SrTm4Pd4 (space group I4/m) was studied in ML-r²SCAN, where its permittivity at 633 nm (ε1) equals -5.7.